Estimates for ideal, clean interfaces

| crystal | method | remark | work per unit area to separate the interface into two free surfaces [J m-2] |
|---|---|---|---|
| C2/m Ni₃Sn₄(20-1) with a P6₃/mmc Co(10-11) overlayer | surrogate r2SCAN+rVV10 | - | 2.94 |
| Pnma Pt2Ge3(201) on I4/mmm Sr4As2O(001) | surrogate r2SCAN+rVV10 | this method failed a lab check: work of separation | 1.26 |
| Cmcm BaPdS₂(010) with a F-43m GaAs(110) overlayer | surrogate r2SCAN+rVV10 | - | 0.47 |
| P-43m Cu₃VSe₄(110) with a Pm-3m NbRh₃(100) overlayer | surrogate r2SCAN+rVV10 | this method failed a lab check: work of separation | 2.01 |
| Pm-3m Ca3SnO(100) on Pnma NdBO3(101) | surrogate r2SCAN+rVV10 | - | 1.23 |
| Fm-3m LiBr(100) with a Pm-3m TbMg(111) overlayer | surrogate r2SCAN+rVV10 | this method failed a lab check: work of separation | 0.66 |
| P6/mmm YSi₂(11-20) with a Pm-3m YbPd(111) overlayer | surrogate r2SCAN+rVV10 | - | 2.72 |
| Pm-3m YB₆(110) with a P6/mmm SrPd₅(10-10) overlayer | surrogate r2SCAN+rVV10 | - | 3.3 |
| Cmcm VB(001) with a R-3m PdCoO₂(01-12) overlayer | surrogate r2SCAN+rVV10 | - | 3.42 |
| Pm-3m CoAl(100) with a Pnnm NiSb₂(010) overlayer | surrogate r2SCAN+rVV10 | - | 3.59 |
| Pm-3m Ba₃SnO(100) with a Fd-3m HfMo₂(100) overlayer | surrogate r2SCAN+rVV10 | - | 2.5 |
| F-43m SiC(110) with a P6₃/mmc LiO(11-20) overlayer | surrogate r2SCAN+rVV10 | - | 2.41 |
| P63/mmc Mg(10-11) on Pm-3m SrMg(100) | surrogate r2SCAN+rVV10 | - | 1.34 |
| P-62m Pd₂Ge(11-21) with a P4/nmm HfSiS(001) overlayer | surrogate r2SCAN+rVV10 | - | 0.86 |
| P4/mmm TiAl(001) with a P6₄22 TaSi₂(10-10) overlayer | surrogate r2SCAN+rVV10 | - | 4.62 |
| P6₃/mmc NbSe₂(0001) with a R-3m Bi(0001) overlayer | surrogate r2SCAN+rVV10 | - | 0.51 |